Rough figures, taken from calculations and perturbed at random

4H-silicon carbide, migration of the Ge_Si–V_Si pair, neutral charge state, unpaired electrons: 2 by approximate HSE06 → migration energy along at least the [2 1 0] direction 5.23 eV
YOF (space group R-3m), Be migration by the interstitial mechanism, rhombohedral, charge +2 by approximate r²SCAN → Em in the (0 0 1) plane 0.8 eV